Crystal, Symmetry, Functional, Remark, Result
double-layer SrSb2S4, -, ML-r2SCAN+rVV10, this method failed a lab check, ideal work of separation 0.332 J/m²
RbMgSiTe3, C2/m, ML-r2SCAN+rVV10, -, estimated band gap E_g 2.00 eV